Estimates from a network trained on simulations for materials that may not exist (not calculations):

We ran ML-r2SCAN, quasi-harmonic to first order on Co₂La₄Rh [I4̄2d] and found that its average linear CTE at 300 K (r2SCAN) is 11.4 ppm/K.

When As₇B₈Sb [F4̄3m] is calculated with ML-r2SCAN+rVV10, quasi-harmonic to first order, the average linear CTE at 300 K (r2SCAN) is 4.2 ppm/K.